Estimates, from a fitted model

# ML-estimated volume per atom [Å^3]; ML-estimated θ_D [K]; ML-estimated melting temperature [K]
HPb₃BrO₃ = 20.2 148 857
TbB₂Fe₃ = 11.64 482 1892
CaAl₂Zn₂N₄ = 11.59 590 1794
YbOs₂As₂ = 17.25 230 1847
Ce₂SiO₅ = 14.43 420 2279
Fe₂Ge₄O (Fd3̄m) = 14.48 375 1185
MoSiO₄ = 10.38 655 1585
RbScSb12I6O17 = 22.2 199 961
LaVB₄ = 11.15 732 2368
GaNiH₄C₆Cl₄O₂ = 16.54 222 527
Eu5Ni4B4 = 17.79 273 1374
CaZrGe₂O₇ = 13.15 470 1820
Nb₃.₉Sn₀.₁ = 18.14 272 2572
YTm₂FeSi₂O₁₀ = 11.93 504 1856
RbScFeF₆ = 15.13 355 1213
NbTl2 = 22.5 170 1148
InTeIS₃ (P2₁/c) = 29.5 161 725
Na6K2O2NI0.99V0.01F2 (Pnma) = 18.78 312 921
H₁₄RuS₂K₄O₆ = 12.49 293 587
Li₂PtCl₄ = 21.3 207 705
GaFeBr₄ (Pnma) = 29.6 146 606
Eu₂AgAsS₅ = 22.3 235 1187
LaTeClO₄ = 16.90 306 1367
BCo3Y = 12.42 444 1664